ML-HSE06 gives Eu_Zn in ZnBa₃O₄ [Pmmm, no. 47] (remark: further charges may be stable) a charge-state transition level (+/0) referenced to the VBM of 1.93 eV.